Predictions of a model fitted to DFT (not first-principles results):

Q: What does ML-HSE06+D3 give for triclinic Re8AuGe8Se8Cl31 (#1)?
A: The estimated band gap is 2.01 eV.

Q: What does ML-HSE06 give for monoclinic Dy5AcAs6 (#12) (remark: 4f levels left out)?
A: The estimated band gap is 0.00 eV.

Task: estimate the ML-HSE06 result for Sr3MgSe4 (P4/mmm).
Answer: estimated band gap 2.76 eV

Task: estimate the ML-HSE06 result for SrPbP2O7 (Pnma).
Answer: estimated band gap 5.92 eV

Task: estimate the ML-HSE06 result for CaLaAlGeN4 (I-4).
Answer: estimated band gap 4.08 eV

Task: estimate the ML-HSE06 result for ScSi2 (Cmcm).
Answer: estimated band gap 0.00 eV

Task: estimate the ML-HSE06 result for orthorhombic MgRbBr3 (#62).
Answer: estimated band gap 5.13 eV

Q: What does ML-HSE06 give for GeV3OS4 (Amm2)?
A: The estimated band gap is 0.00 eV.

Q: What does ML-HSE06 give for LiAg15Ga16Se24Te8 (P1)?
A: The estimated band gap is 1.38 eV.

Task: estimate the ML-HSE06 result for LaPr2BiO4I4 (P4mm) (remark: 4f levels left out).
Answer: estimated band gap 3.31 eV

Q: What does ML-HSE06 give for Na3BiCl6 (C2)?
A: The estimated band gap is 4.90 eV.

Task: estimate the ML-HSE06 result for monoclinic Al2InScO6 (#12).
Answer: estimated band gap 4.97 eV

Task: estimate the ML-HSE06 result for Cs3RbNa4Mn4Te8 (I-4).
Answer: estimated band gap 2.82 eV

Task: estimate the ML-HSE06 result for tetragonal Be2CuBTe4 (#121).
Answer: estimated band gap 1.89 eV

Task: estimate the ML-HSE06 result for trigonal CsAsTeO6 (#150).
Answer: estimated band gap 4.50 eV

Task: estimate the ML-HSE06 result for K3Ca2US6 (C2/m).
Answer: estimated band gap 2.91 eV

Task: estimate the ML-DD-r2SCANH with spin-orbit coupling result for orthorhombic BiAsSe3 (#62).
Answer: estimated band gap 0.81 eV

Q: What does ML-HSE06 give for B2H15C2N5O5 (P-1)?
A: The estimated band gap is 6.87 eV.

Q: What does ML-HSE06 give for trigonal Ti4GaO3 (#164)?
A: The estimated band gap is 0.00 eV.

Q: What does ML-HSE06 give for tetragonal V8ON4 (#115)?
A: The estimated band gap is 0.00 eV.

Task: estimate the ML-DD-r2SCANH with spin-orbit coupling result for tetragonal CuCs2I4 (#123).
Answer: estimated band gap 2.26 eV

Q: What does ML-HSE06 give for rhombohedral Pt3NiZnO8 (#166)?
A: The estimated band gap is 3.23 eV.

Task: estimate the ML-HSE06 result for Na3HoBr6 (P21/c) (remark: 4f levels left out).
Answer: estimated band gap 5.69 eV

Q: What does ML-HSE06+D3 give for orthorhombic InZnCsP2 (#62)?
A: The estimated band gap is 1.30 eV.